Calculated results with some random noise added

{"formula": "α-Ge", "case": "vacancy on the Ge site beside substitutional In on the Ge sublattice", "xc": "approximate HSE06", "transition level above valence band (0/-1) [eV]": 0.59}